Compound & Symmetry & Case & Theory & Remark & Result \\
\hline
HgZnAs4 & Pc & Zn on As's site & ML-r²SCAN+rVV10 with HSE06 band edges & further charges may be stable & (+/0) defect level above the top of the valence band 0.49 eV \\
Mn$_3$TbNa$_3$BO$_{12}$ & P2/m & - & ML-r²SCAN & - & ε(0) 15.4 \\
(10$\bar{1}$) Y$_2$Se$_3$O$_9$ surface & P2$_1$/c & from the bulk band edges & ML-HSE06 & - & ionization potential (IP) 7.54 eV \\
Pt$_2$CaPdO$_6$ & Cmmm & - & ML-HSE06 & - & high-frequency relative permittivity 6.92 \\
CsSrAs3 & C2/m & - & ML-r²SCAN+rVV10 & - & ΔH$_f$ -0.79 eV/atom \\
CuGaAl6 & P4/mmm & - & ML-r²SCAN & - & unscreened plasma frequency 9.51 eV \\
KNaMoO2F4 & I212121 & - & ML-r²SCAN & - & hole effective mass 15.3 m_0 \\
a-HfSiO$_4$/crystalline HfTiN$_2$ interface & - & - & ML-r²SCAN & a learned potential made the glass; this method failed a lab check & Φ$_m$,eff 3.80 eV \\
Cr$_3$SiO$_{12}$V$_2$ & P1 & - & an ML model of an optimally tuned hybrid with spin-orbit coupling & - & estimated E$_g$ 2.30 eV \\
Rh$_5$RbO$_8$ & C2/m & - & ML-r²SCAN & - & shear modulus of elasticity 49 GPa \\
Mn2SiO5 & C2/c & neutral Mn vacancy, Mn-rich & ML-r²SCAN & - & defect formation energy 6.07 eV \\
LaGa$_2$–InGaP$_2$(110) interface & - & - & ML-r²SCAN & - & interfacial energy σ 0.15 J/m² \\
amorphous Zr$_{26.4}$La$_{8.3}$O$_{65.3}$ & - & - & ML-r²SCAN & a learned potential made the glass & ε$_s$ 24.4 \\
P63mc GaN(10-10) on P-3m1 BaMg2Sb2(0001) & - & - & ML-r²SCAN+rVV10 with HSE06 band edges & - & VBM of the film relative to the substrate -1.63 eV \\
Pt alloyed with C (T = 600 K) & - & - & ML-r²SCAN & - & ΔG$_{seg}$ (bulk → GB) -0.35 eV \\
amorphous Hf$_{20.7}$Zr$_{6.1}$Ti$_{3.7}$Al$_{3.4}$O$_{66.1}$ & - & - & ML-r²SCAN+rVV10 & a learned potential made the glass & mass per unit volume 7.72 g/cm3 \\
Sc$_4$Y$_2$Te$_3$S$_6$ & Ccc2 & - & ML-r²SCAN & - & bulk modulus B 48.7 GPa \\
aluminum(111) bonded to lanthanum indate (001) & - & - & ML-r²SCAN+rVV10 with HSE06 band edges & - & barrier height Φ$_{Bn}$ 0.92 eV \\
W$_2$Ni$_4$CuZn & F222 & - & ML-r²SCAN & - & estimated E$_g$ 0.00 eV \\
Ta3AlN2 & P63/mmc & Al migration by the vacancy mechanism, path: the easiest & ML-r²SCAN on a learned potential's paths & - & migration barrier 0.79 eV \\
ScMnSnS3 & P21/m & - & ML-r²SCAN & - & ε(0) 30.9 \\
monolayer tungsten disulfide supported on tantalum(111) & - & - & ML-r²SCAN+rVV10 with HSE06 band edges & this method failed a lab check & barrier height Φ$_{Bn}$ 0.62 eV \\
BiY$_3$S$_6$ & Ia$\bar{3}$ & - & ML-HSE06 & - & estimated E$_g$ 2.60 eV \\
ScInSeO & R3m & - & ML-HSE06 & - & estimated E$_g$ 0.66 eV \\